crystal  method  remark  E [GPa]
a-Al8C81O11 (at.%, 2.307 g/cm3)  ML-r²SCAN+rVV10  a learned potential made the glass  236
a-(WO3)0.925(Al2O3)0.075  ML-r²SCAN+rVV10  a learned potential made the glass  38.6
a-Zr0.46Ba0.28Bi0.26O1.299N0.194  ML-r²SCAN+rVV10  a learned potential made the glass  65
amorphous Ge38Se50B12  ML-r²SCAN+rVV10  a learned potential made the glass  28.8
amorphous Si72Cu28 oxide  ML-r²SCAN+rVV10  a learned potential made the glass  61
a-SiO0.858N0.761  ML-r²SCAN+rVV10  a learned potential made the glass  156
a-(Ta2O5)0.894(ZrO2)0.077(Al2O3)0.029  ML-r²SCAN+rVV10  a learned potential made the glass  92
a-Ag20Se63S17 (at.%)  ML-r²SCAN+rVV10  a learned potential made the glass  22.8